# A fitted model's guesses for materials that may not exist (not calculations)

[ML-r2SCAN meta-GGA] TlBiMg2O6 (R3), (11-20) surface: ionization potential (IP) = 6.8 eV
[ML-r2SCAN meta-GGA] monoclinic Mg2SrBa5Ge4S16 (No. 13), (121) facet: ionization potential (IP) = 5.2 eV
[ML-r2SCAN meta-GGA] BaCaMgMoO6 (R3), (0001) surface: ionization potential (IP) = 4.6 eV
[ML-r2SCAN+U] trigonal VMnLi10O7 (No. 156), (10-10) facet: ionization potential (IP) = 2.1 eV
[ML-r2SCAN meta-GGA] monoclinic MgCa5Li8Si4N12 (No. 10), (20-1) facet: ionization potential (IP) = 3.2 eV
[ML-r2SCAN meta-GGA] hexagonal Al4Sc2O9 (No. 193), (0001) facet: ionization potential (IP) = 5.8 eV
[ML-r2SCAN+rVV10] cubic CsAsCl6 (No. 216), (110) facet: ionization potential (IP) = 7.3 eV
[ML-r2SCAN meta-GGA] cubic SnZn6O8 (No. 212), (311) facet: ionization potential (IP) = 5.8 eV